Estimates, from a fitted model

# ML-estimated enthalpy of formation [eV/atom]; ML-estimated coefficient of linear thermal expansion [ppm/°C]; ML-estimated average volume per atom [Å³ per atom]
Te0.81O0.19 | -0.30 21.5 28.8
O24P6SeSr10 (No. 147) | -3.20 13.5 14.64
KCd3HS4 | -0.77 14.7 23.2
ClErI3Tl | -1.47 26.2 38.6
gallane | 0.17 27.1 13.24
P-3m1 LaTl2 | -0.47 17.2 28.9
O9P5 | -2.13 26.1 14.48
Rb2ZrBr6 (rubidium zirconium bromide) (No. 225) | -1.91 36.2 34.0